Formula  Theory  Grain boundary segregation free energy [eV]
S in Ti at 400 K  ML-r2SCAN meta-GGA  -0.52